Crystal, Symmetry, System, Theory, Remark, Result
"NbRu/a-HfO2 stack, interfacial oxygen 4.5 nm⁻²", -, -, ML-r2SCAN meta-GGA, a learned potential made the glass; this method failed a lab check, "effective gate work function φ_m,eff 4.33 eV"
amorphous Si19Ge4Te47S30, -, -, ML-r2SCAN with HSE06's shift, a learned potential made the glass; this method failed a lab check, estimated Tauc band gap 0.86 eV
Cs2 Li1 O4 P1, "Fd-3m, No. 227", -, ML-r2SCAN meta-GGA, -, hole mass 4.5 m_0
trigonal La2O2Se(0001) covered by MAX-phase Zr2InN(0001), -, -, ML-r2SCAN+rVV10 with HSE06 band edges, this method failed a lab check, φ_Bn 0.47 eV
(103) Ho2 Se2 Te1 surface, "Immm, No. 71", -, ML-r2SCAN+rVV10, 4f levels left out, IP 5.41 eV
lead protactinium oxide (Pb2Pa2O7), "Fd-3m, No. 227", (331) face, ML-r2SCAN+U+rVV10, -, IP 5.21 eV
6H-SiC(0001)/ZrZn interface, -, -, ML-r2SCAN with HSE06 band edges, this method failed a lab check, φ_Bn 0.96 eV
RbMnP, P4/nmm, -, ML-r2SCAN+rVV10, -, hole mass 0.90 m_0
largely disordered MoPd/a-HfO2 stack, -, -, ML-r2SCAN meta-GGA, a learned potential made the glass; this method failed a lab check, "effective gate work function φ_m,eff 4.31 eV"
"Si–Al–Y–O–N glass (29.3 at.% Si, 6.8 at.% Al, 4 at.% Y, 29.9 at.% O and 29.9 at.% N)", -, -, ML-r2SCAN+rVV10, a learned potential made the glass, modulus of elasticity 160 GPa
ordered Cs0.5K0.5PAuO4F, "P3, No. 143", -, ML-r2SCAN+U, -, hole mass 7.9 m_0
LaY2MgAu4 intermetallic, "P-1, No. 2", -, ML-r2SCAN meta-GGA, -, K_0 79 GPa